| Crystal | Symmetry | Theory | Remark | Top optical phonon [cm⁻¹] |
|---|---|---|---|---|
| PdHf15O32 | P1, #1 | ML-r²SCAN | without LO-TO splitting | 772 |
| PbFePuO6 | P-31c, #163 | ML-r²SCAN | without LO-TO splitting | 655 |
| Y4N2Po2Se | C2/m, #12 | ML-r²SCAN | without LO-TO splitting | 589 |
| ThZr2O6 | P-31m, #162 | ML-HSE | without LO-TO splitting | 680 |